Estimates, from a fitted model

Columns: ML-estimated band gap E_g [eV]; ML-estimated highest phonon frequency ω_max [cm⁻¹]
Cd$_{4}$As$_{2}$Br$_{1.2}$H$_{1.8}$, 1.6 1200
Cs4Ru2I10O, 0.72 370
Co$_{1.94}$Ag$_{0.06}$H$_{3}$O$_{3}$F, 3.4 3100
BeBiLi, 0.62 440
GeO$_{6}$Sr$_{2}$Ti, 3.2 790
Cl$_{2}$F$_{12}$Sr$_{7}$, 8.9 350
Os3P3S3Si2Te3, 1.0 590
Ag$_{0.85}$Cu$_{0.15}$BiSe$_{2}$, 0.53 170
LiGa3Te5, 1.6 330
CdAg2GeTe4, 0.73 220
Bi$_{9}$Br$_{4}$O$_{16}$RbTi$_{2}$, 2.4 710
LaTi$_{0.14}$Te$_{1.86}$, 0.32 190
BeNaP, 2.1 620
KSr2Nb3O10, 3.4 870
K$_{2}$Li$_{2}$S$_{4}$Ti, 2.9 490
Yb$_{2}$Cd$_{0.2}$Hg$_{0.8}$Se$_{4}$, 1.4 210
ClH$_{18}$KO$_{16}$SZn$_{4}$, 5.8 3400
AgB$_{9}$O$_{15}$Pb, 3.9 1700
Nd$_{2}$O$_{5}$S$_{2}$Zr$_{2}$, 3.1 620
Ag2Al2Te3Se, 2.2 340
HfLa$_{2}$MnO$_{9}$Sr$_{2}$, 2.5 730
AuGeKSe$_{3}$, 1.9 300
AgAl$_{2}$RbSe$_{4}$, 2.5 410
Br$_{2}$Li$_{9}$O$_{12}$V, 3.8 840